These calculated values have been blurred a little, so none is exact

According to approximate HSE06, Mg on the Hf site next to Sc on the Hf site in monoclinic HfO2 (P21/c) has an energy of the 0/-1 transition below the conduction band bottom of 5.47 eV. According to approximate HSE06, one Li atom in place of a host Al atom immediately neighbouring the Y_Al substitutional defect in wurtzite AlN (P63mc) has a binding energy of the pair in charge state -1 of 0.49 eV. At the approximate HSE06 level, a vacancy on the O sublattice adjacent to C on the O sublattice in β-Ga2O3 shows a binding energy in the neutral charge state of 0.49 eV. According to approximate HSE06, a V_O vacancy paired with a V_Zr vacancy in Hf0.5Zr0.5O2 in hafnia's polar orthorhombic form, with Hf and Zr in alternate (001) planes (remark: v_Zr can rearrange into a lower defect) has a fixed-charge binding energy for v_O(+2) + v_Zr(-4) → v_O–v_Zr(-2) of 2.75 eV.